These calculated values have been blurred a little, so none is exact.

The table lists the approximate r²SCAN+rVV10 work of separation for a film of cubic ScAuSn(100) on rhombohedral CuAlO2(01-12) as 1.20 J/m².
For a film of rock-salt MgO(100) on half-Heusler YNiSb(100), we find the approximate r²SCAN+rVV10 work of separation to be about 0.8 J/m².
For Ag(001) on Sr-ended SrHfO3(101) (orthorhombic perovskite structure) (remark: this method failed a lab check: a work of adhesion's change between two substrates), the work of separation expected from approximate r²SCAN+rVV10 is about 0.61 J/m².
Approximate r²SCAN+rVV10 predicts the work of separation for a film of hexagonal AlN(11-20) on monoclinic Nb2O5(100) to be about 2.7 J/m².
